| crystal | method | remark | result |
|---|---|---|---|
| SrHfO$_3$–BiGaO$_3$ heterointerface (substrate: SrTiO$_3$(001)) | an ML model of a dielectric-dependent hybrid with spin–orbit coupling | this method failed a lab check | valence-band edge of SrHfO$_3$ above that of BiGaO$_3$ -1.34 eV |
| β-Ga$_{1.25}$Al$_{0.75}$O$_3$–β-In$_{0.5}$Al$_{0.5}$GaO$_3$ heterointerface (substrate: β-Al$_2$S$_3$(001)) | an ML model of a dielectric-dependent hybrid with spin–orbit coupling | this method failed a lab check | valence-band edge of β-Al$_{0.75}$Ga$_{1.25}$O$_3$ above that of β-Al$_{0.5}$In$_{0.5}$GaO$_3$ -0.41 eV |
| Ba0.5Sr0.5TiO3/LaSc0.75Lu0.25O3 on SrTiO3(001) | an ML model of a dielectric-dependent hybrid with spin–orbit coupling | this method failed a lab check | valence-band edge of Ba$_{0.5}$Sr$_{0.5}$TiO$_3$ above that of LaSc$_{0.75}$Lu$_{0.25}$O$_3$ -0.07 eV |
| β-Al0.75Ga1.25O3/β-Al0.25In0.25Ga1.5O3 on β-Al1.25In0.25Ga0.5O3(010) | an ML model of a dielectric-dependent hybrid with spin–orbit coupling | this method failed a lab check | valence-band edge of β-Al$_{0.75}$Ga$_{1.25}$O$_3$ above that of β-Al$_{0.25}$In$_{0.25}$Ga$_{1.5}$O$_3$ -0.02 eV |